Estimates, from a fitted model

For each compound: ML-estimated band gap [eV]; ML-estimated formation enthalpy [eV atom⁻¹]
CsLuSiS₄, 3.7 -1.65
K₁.₂Tl₀.₈S, 2.2 -0.93
Ag2In2GeSe5.9S0.1, 1.6 -0.45
Sr2NbGaTe6 [I4/m], 0.46 -0.98
Al₃SbP₂, 1.9 -0.59
Ba₀.₅Sr₁.₅AlSiN, 0.60 -0.71
LiSi₁.₉Sn₀.₁N₃ [No. 36], 5.5 -1.25
InFeZn₂O₅, 2.2 -1.79
Cu2.03Zn1.04Ge0.66Si0.31S0.1Se3.9, 1.5 -0.47
Be₀.₄Ba₀.₆Zn₃S₄, 3.6 -1.25
Zr3Ni3Bi4, 0.06 -0.52
ErH₁₅Ge₃, 5.1 0.03
Rb2W3Se3O16, 3.6 -1.74
BeSe₂, 2.2 -0.56
OCSN, 3.3 0.08
SrAl1.98Ga0.02Se4, 4.0 -1.49